Learned estimates of DFT results for known or invented materials (not simulated directly)

Bi6FeTa3O18 [C2/m, No. 12]; ML-r2SCAN+U; effective hole mass: 3.5 m0
Tb2Rh3Ga5 [Ibam], (001) surface; ML-DFT (r2SCAN); surface energy γ: 1.44 J/m^2
amorphous 47.8HfO2·28.3BaO·8.7Nb2O5·15.2TiO2; ML-r2SCAN with HSE06's shift (remark: a learned potential made the glass; this method failed a lab check); estimated Tauc bandgap E_g: 4.59 eV
Cr3B2 [P4/mbm]; ML-DFT (r2SCAN); shear modulus: 219 GPa
InB3SbTe3N3 [Cmm2]; ML-r2SCANh; high-frequency dielectric constant ε_∞: 8.7
VSn27Te26 [Amm2, No. 38]; ML-DFT (r2SCAN); E_form: -0.25 eV per atom
InPTeS3 [P1]; ML-hybrid DFT (HSE06); high-frequency dielectric constant ε_∞: 5.99
GeS (germanium monosulfide) [Pnma, No. 62], Ge/S site exchange, charge: 0; ML-r2SCAN+rVV10; site-exchange energy for two neighboring atoms: 2.82 eV
Y2O2(SO4) (yttrium oxysulfate) [C2/c, No. 15], at 300 K; ML-DFT (r2SCAN); lattice thermal conductivity without isotope scattering: 4.1 W m⁻¹ K⁻¹
ScRh5Al2 [I4/mmm]; ML-DFT (r2SCAN); shear modulus: 102 GPa
Ba3N2 (barium nitride) [Immm, No. 71], (011) face; ML-DFT (r2SCAN); work function φ: 1.99 eV
MnTa2O6 (manganese tantalate) [Pbcn, No. 60], at 300 K; ML-r2SCAN+U; lattice thermal conductivity without isotope scattering: 5.6 W m⁻¹ K⁻¹
amorphous 78TeO2·22Al2O3; ML-DFT (r2SCAN) (remark: a learned potential made the glass); static dielectric constant: 13.9
Sr2Pt [Fm-3m, No. 225]; ML-DFT (r2SCAN); estimated electronic band gap: 0.00 eV
CaIn4Ga4S10 [C2, No. 5]; ML-HSEsol; low-frequency dielectric constant: 18.2
LaYMgSi2 [P3m1, No. 156], Y/Si site exchange, charge: 0; ML-DFT (r2SCAN); site-exchange energy for two neighboring atoms: 4.46 eV
Ge2As2Te5(0001) (P-3m1) on Ga2Te5(121) (I4/m); ML-r2SCAN+rVV10 with HSE06 band edges; valence band offset of the film with respect to the substrate: 0.54 eV
TlZr4O5F [P4/mmm, No. 123], (001) face; ML-DFT (r2SCAN); work function φ: 3.39 eV
amorphous Sb16P3Se81; ML-r2SCAN+D3 (remark: a learned potential made the glass); estimated band gap excluding tail states: 1.17 eV
Mg2GeO4 [Imma], Li on Mg's site; ML-DD-RSH-CAM (remark: further charges may be stable); (0/1−) charge transition level above the VBM: 2.67 eV
Ti4Mo3Rh [Pmmm, No. 47], (101) face; ML-DFT (r2SCAN); surface energy γ: 2.47 J/m^2
amorphous 66.7HfO2·33.3B2O3; ML-r2SCAN with HSE06's shift (remark: a learned potential made the glass; this method failed a lab check); estimated Tauc bandgap E_g: 5.92 eV
amorphous Zr47Te39Se14; ML-r2SCAN+rVV10 (remark: a learned potential made the glass); modulus of elasticity in tension: 54 GPa
Pr2In9Co6Te3 [Pmmn, No. 59]; ML-DFT (r2SCAN); bulk modulus B_0: 71 GPa
film of TiSb2(101) (I4/mcm) on PrOCl(001) (P4/nmm); ML-r2SCAN+rVV10 with HSE06 band edges (remark: this method failed a lab check; 4f levels left out); electron injection barrier: 1.79 eV
BaTiO3/YInO3, (001) orientation, at the in-plane lattice constant of KSbO3; an ML model of a dielectric-dependent hybrid+SOC (remark: this method failed a lab check); valence band offset of the first layer with respect to the second layer: 0.16 eV
α-In2Se3 monolayer (tetrahedral In down) contacted by TiN(110); ML-r2SCAN+rVV10 with HSE06 band edges (remark: this method failed a lab check); electron injection barrier: 0.26 eV
Co5Ni4Pt4 [I4/m, No. 87]; ML-DFT (r2SCAN); bare plasma frequency ω_pl: 4.78 eV
Ba3Ru2P4 [Fdd2, No. 43]; ML-DFT (r2SCAN); estimated electronic band gap: 0.00 eV
Fm-3m GeTe(100) on P63mc CdBr2(0001) [4H polytype], fit 2; ML-r2SCAN+rVV10 with HSE06 band edges; valence band offset of the film with respect to the substrate: 3.62 eV
HgCdSe (Hg fraction 0.125)/AlGaSb (Al fraction 0.1875), (001) orientation, at the in-plane lattice constant of GaSb; ML-HSE06+SOC (remark: this method failed a lab check); valence band offset of the first layer with respect to the second layer: -1.24 eV
LiInS2 (lithium thioindate) [P-1, No. 2]; ML-hybrid DFT (HSE06); estimated electronic band gap: 3.04 eV